ML estimates (not simulated directly)

Cu migration by the interstitial mechanism in AlFe4Cu2Si4O17 (P2/c) (charge: 3, path: the easiest) was studied in ML-r2SCAN+U on a learned potential's paths, where its migration barrier equals 0.69 eV.